Predictions of a model fitted to DFT for real and hypothetical materials (not simulated directly).

crystal & space group & method & result \\
\hline
As₄BeIn₂Si & Pc & ML-DFT-r2SCAN & electronic permittivity by r2SCAN 11.1 \\
C₁₂H₁₆N₆O₂ & C2/c & ML-DFT-r2SCAN & electronic permittivity by r2SCAN 2.83 \\
AuLi₅O₄ & C2/m & ML-DFT-r2SCAN & electronic permittivity by r2SCAN 3.67 \\
SrLaON & Pbcm & ML-DFT-HSE06 & electronic permittivity 4.82 \\
GeNbO₄ & Pc & ML-DFT-r2SCAN & electronic permittivity 5.82 \\
Rh₂S₆W & Pmc2₁ & ML-r2SCAN+U & electronic permittivity 12.3 \\
CrO₆SnSr₂ & Cmmm & ML-r2SCAN+U and HSE06 & electronic permittivity 4.66 \\
AsSSbTe₂ & R3m & ML-r2SCAN and r2SCAN+rVV10 & electronic permittivity 26.3 \\
BiNaSTe & F4̄3m & ML-r2SCAN and r2SCAN+rVV10 & electronic permittivity 11.0 \\
F₈HfMn₂ & C2/m & ML-DFT-HSE06 & electronic permittivity 2.25 \\
CdLiRbSe₂ & I4̄m2 & ML-DFT-r2SCAN & electronic permittivity by r2SCAN 4.72 \\
Hf₃P₄ & I4̄3d & ML-DFT-HSE06 & electronic permittivity 21.3 \\